Estimates for ideal, clean interfaces

Within ML-predicted r2SCAN+rVV10, Im-3m Nb(110) on Ia-3 Lu2O3(110) (remark: this method failed a lab check: work of separation) is found to have a work of separation of 1.8 J/m².